Properties predicted by machine learning for real and hypothetical materials (not simulated directly).

Formula, Theory, Ec − EF at the interface [eV]
antimony (0001)/magnesium tungstate (010), ML-r2SCAN+rVV10 with HSE06 band edges, 1.33